Machine-learning estimates, not calculations

| Formula | Symmetry | System | Theory | Remark | Result |
|---|---|---|---|---|---|
| monoclinic ZrO2 | - | N interstitial adjacent to a Cl dopant on an O site (N_i–Cl_O) | surrogate HSE06 | shallow levels aren't counted | transition level above valence band (+3/+2) 1.76 eV |
| m-HfO2 | - | Se dopant on an O site adjacent to a N dopant on an O site (SeO–NO) | surrogate HSE06 | shallow levels aren't counted | transition level above valence band (+1/-1) 2.69 eV |
| beta-Si3N4 | #176 | In dopant on a Si site adjacent to a C dopant on a N site (InSi–CN) | estimated HSE06 | shallow levels aren't counted | transition level above valence band (+2/+1) 0.34 eV |
| 4H-SiC | - | Mn interstitial adjacent to an Au dopant on a Si site (Mn_i–Au_Si) | surrogate HSE06 | shallow levels aren't counted | transition level above valence band (-1/-2) 2.58 eV |
| alpha-Al2O3 | - | K interstitial adjacent to an Al vacancy (K_i–V_Al) | estimated HSE06 | shallow levels aren't counted | transition level above valence band (+2/+1) 0.53 eV |